Machine-learned estimates follow: all values approximate what the named method would give, and none is a calculation or measurement. Some random noise has been added.

The binding energy (neutral pair relative to its separate neutral parts, positive if bound) that surrogate HSE06 assigns to an extra Fe atom between lattice sites next to Ag at an interstitial site in 3C-SiC is 2.0 eV.
Turning to the complex formed when one H atom in an interstitial position joins a monovacancy with two N substituted in its first shell in Si (remark: all defects neutral), the surrogate HSE06 stepwise interstitial binding energy amounts to about 2.58 eV.
Checked the surrogate HSE06 neutral-state binding energy for the C-on-O substitution as a nearest neighbour of Te substituting for O in Y2O3 (Ia-3) and got 1.2 eV.
Density functional theory with surrogate HSE06 puts the binding energy (separated minus paired, all defects neutral) for the nearest-neighbour pair of an empty La lattice site and the B interstitial in hexagonal La2O3 at 6.9 eV.
Estimated relaxed separation work (lower of the values for leaving the impurity on the film or on the substrate) for an interface holding a sheet density of 1.0e15 Zr atoms per cm² between Cu(111) and anti-CdI2-type Ta2C(01-12) (remark: not checked against measurements) (surrogate r2SCAN): about 3.24 J/m2.
Note on Ga on a host lattice site where ZrIr2 meets Si(001) (remark: an idealized interface): best-site segregation energy (interface minus semiconductor interior) with surrogate r2SCAN is about -1.55 eV.
Question: For the Rh(001)/rutile-type SnO2(110) interface with 3/4 ML of Mg (remark: not checked against measurements), what is the relaxed interfacial work of separation in surrogate r2SCAN? Answer: 1.9 J/m².
What does surrogate HSE06 give for the pair binding energy of a pair of adjacent defects in zinc-blende ZnSe comprising Pt at a site normally held by Zn and the Ti_i defect (remark: all defects neutral)? about 3.2 eV.
Based on surrogate HSE06, the complex binding energy (sum of the two neutral formation energies minus that of the neutral pair) for a defect pair in WSe2 (P63/mmc) with the Ni_i defect next to a single Te atom replacing Se is estimated at about 0.2 eV.
The surrogate r2SCAN+rVV10 impurity-modified work of separation for rock salt-type MgO(001) coated with Bi(0001), with Zr at a dose of 5.7e14 cm^-2 at the boundary (remark: this method failed a lab check: a work of adhesion's change between two substrates) is 0.3 J/m2.
Next is the interface between Cu(111) and lithium metasilicate-type Li2SiO3(100) containing 5.4 atoms/nm² of C (remark: this method failed a lab check: a work of adhesion's change between two substrates), where surrogate r2SCAN+rVV10 puts the relaxed adhesion energy (work per area to split the interface, minimized over which surface keeps the impurity) at 0.5 J/m2.
We consider substitutional Cr on the Zn site and the Ti-on-Zn substitution side by side in ZnSe (F-43m), for which the surrogate HSE06 pair stabilization energy (energy saved by combining two neutral defects into a neutral complex) is 0.9 eV.
Question: For an interface holding 0.85 ML of Cr between Ir(111) and GeO2(0001) (quartz structure) (remark: this method failed a lab check: a work of adhesion's change between two substrates), what is the impurity-modified work of separation in surrogate r2SCAN+rVV10? Answer: about 2.0 J/m².
For substitutional F with a single O atom replacing Ge as its nearest neighbour in germanium, the neutral binding energy (referenced to the two isolated neutral defects, positive if pairing is favoured) expected from surrogate HSE06 is about 1.6 eV.
With the surrogate r2SCAN functional, the interfacial segregation energy for interstitial Cr at the interface of Ge(001) with an overlayer of Pb (remark: an idealized interface) works out to -1.8 eV.
In the case of one Zn atom in place of a host Si atom at the boundary between Si(110) and a film of Zr3Au (remark: an idealized interface), the segregation energy (best interface site versus semiconductor bulk, negative values favour pile-up) from surrogate r2SCAN is about -2.1 eV.
In surrogate r2SCAN, the relaxed film-substrate work of separation associated with B-ended aluminium diboride-type VB2(0001) covered first with 5.6 atoms/nm² of C and then with Ir(111) (remark: not checked against measurements) is 2.2 J/m2.
